Estimates, from a fitted model

# ML-estimated elastic constant C12 [gigapascals]; ML-estimated bulk modulus B [GPa]; ML-estimated formation enthalpy [eV/atom]; ML-estimated atomic volume Ω [Å³]; ML-estimated Young's modulus [GPa]
Ga2Re | 100, 153, -0.18, 16.0, 237
PbMg0.74Nb0.26O3 (Pm-3m) | 80, 115, -2.0, 12.9, 145
Ho0.2Nd0.8 | 25, 34.6, -0.06, 33, 45.5
ordered K0.5Rb0.5I | 4.8, 11.4, -1.7, 47, 13.7
Mn0.23Pt0.77 | 180, 226, -0.35, 14.8, 234
Ti0.75V0.25 | 100, 106, -0.01, 16.6, 85
Ni3Ge0.95Si0.05 | 150, 193, -0.30, 11.3, 237
Ti0.3Zr0.7C0.961 | 110, 222, -1.0, 12.5, 411
Ag0.83Ge0.17 | 80, 95, 0.03, 17.0, 77
K2SeBr5.76H0.24 (Fm-3m) | 12, 15.6, -1.0, 31, 19.1
NiSiS3 | 39, 39.5, -0.69, 18.2, 63
Hg5Cs2Cl12 | 12, 15.5, -1.1, 30, 18.9
Ni0.44Ir0.56 | 200, 284, 0.00, 12.9, 347
Ga2Mg3Si3O12 | 110, 163, -3.0, 9.7, 216
Fe1.16Ga1.84O4 | 160, 193, -2.0, 10.6, 185
Mn2.43Fe0.47Ca0.108Ba0.012Al1.98Si3O12 | 110, 178, -2.9, 9.9, 234